Mn₅Si₈ (space group No. 186) / ML-r2SCAN+U / predicted band gap 0.00 eV
sodium monophosphide (space group No. 19), P-site Si / ML-HSE (remark: further charges may be stable) / (1+/0) donor level above the valence band 0.20 eV
GaZn₂AsN₄ (space group No. 31) / ML-HSE / predicted band gap 2.82 eV
Ru(0001) bonded to LiTaO₃(10−10) / ML-r2SCAN+rVV10 (remark: this method failed a lab check) / ideal work of separation 1.45 J/m²
Ag₃ThCu₂ (space group No. 71) / ML-r²SCAN / predicted band gap 0.00 eV
hexagonal PrBr₃(11-20)/tetragonal BaO₂(110) junction, fit 2 / ML-r2SCAN+rVV10 with HSE06 band edges (remark: 4f levels left out) / hole barrier from PrBr₃ into BaO₂ -2.59 eV
In₃Pd₂Mg₄ (space group No. 12) / ML-r²SCAN / incompressibility 66 GPa
Bi₂Ca₂Sr₂S (space group No. 139) / ML-r2SCAN+rVV10 / CBM effective mass 0.238 m0
Ga₃PdCa₃Ge₂ (space group No. 189) / ML-r²SCAN / E_f -0.69 eV per atom
ZrZn2Al5 (space group P4/mmm), (112) surface / ML-GGA-PBEsol / surface energy 1.27 J/m²
Cr(110) bonded to YB₂(10−11) / ML-r2SCAN+rVV10 (remark: this method failed a lab check) / ideal work of separation 3.24 J/m²
Sc2Ta3Pt (space group P63/mmc) / ML-r²SCAN / E_f -0.38 eV per atom
WMn₂N (space group No. 194), W vacancy migration, path: the easiest / ML-r2SCAN on a learned potential's paths / diffusion energy barrier 2.53 eV
Al5As4P (space group I-4), P vacancy / ML-DD-RSH-CAM (remark: further charges may be stable) / (0/1−) acceptor level above the valence band 1.66 eV
monolayer ZrSe3 on Ta2Se / ML-r2SCAN+rVV10 / ideal work of separation (unrelaxed) 0.53 J/m²
Cr2CaTeO8 (space group Cmmm), (110) surface, from the bulk band edges / ML-r2SCAN+U / valence band maximum below the vacuum level 5.72 eV
AgMnAs (space group No. 216), (111) face / ML-r²SCAN / surface energy 0.64 J/m²
lithium aluminum disulfide (space group No. 33) / ML-r2SCAN+rVV10 / average lattice thermal conductivity κ_L at 300 K without isotope scattering (Boltzmann transport equation, r2SCAN) 15.2 W/(m K)
BiCuCaTe₃ (space group No. 11) / ML-r2SCAN+rVV10 / incompressibility 38.4 GPa
Ca₂NaSbO (space group No. 123), (102) face / ML-r2SCAN+rVV10 / valence band maximum below the vacuum level 2.46 eV
Cu(111) bonded to TiO2-terminated BaTiO₃(001) / ML-r2SCAN+rVV10 (remark: this method failed a lab check) / ideal work of separation 1.22 J/m²
SnCa₃O (space group No. 221), O vacancy migration, ion charge: -2, path: the easiest / ML-r2SCAN on a learned potential's paths / diffusion energy barrier 3.96 eV
amorphous Ga₁₉Ge₂₈W₅₃ alloy / ML-r2SCAN+rVV10 (remark: a learned potential made the glass) / ΔE_f 0.31 eV per atom
Zn₂Ni₄Pa₃ (space group No. 12), (100) face / ML-r2SCAN+rVV10 / surface energy 1.84 J/m²
sodium peroxydisulfate (space group No. 2) / ML-r²SCAN (remark: without LO-TO splitting) / highest phonon wavenumber at q = 0 (without LO–TO splitting) 1304 cm⁻¹
monolayer PtTe₂ supported on Cd(0001) / ML-r2SCAN+rVV10 / ideal work of separation (unrelaxed) 0.57 J/m²
CrCo₂Ge Heusler alloy / ML-r²SCAN / G-modulus 101 GPa
a-W₀.₈₇Ti₀.₁Si₀.₀₃O₂.₈₇ / ML-r2SCAN+rVV10 (remark: a learned potential made the glass) / ΔE_f -2.31 eV per atom
lithium orthoantimonate (space group No. 217), Li vacancy migration, ion charge: 1, path: the easiest / ML-HSE06 on a learned potential's paths / diffusion energy barrier 0.42 eV
In0.4375Ga0.5625As/In0.1875Al0.8125As on In0.5625Al0.4375As(110) / ML-HSE06 with spin–orbit coupling (remark: this method failed a lab check) / electron barrier from In₀.₄₃₇₅Ga₀.₅₆₂₅As into In₀.₁₈₇₅Al₀.₈₁₂₅As 0.82 eV
Mn₅Si₃ (space group No. 193) / ML-r²SCAN (remark: without LO-TO splitting) / highest phonon wavenumber at q = 0 (without LO–TO splitting) 447 cm⁻¹
tetragonal AlInAs₂(100) [zincblende (110)] covered by cubic Cr(100) / ML-r2SCAN+rVV10 with HSE06 band edges (remark: this method failed a lab check) / n-type SBH 0.55 eV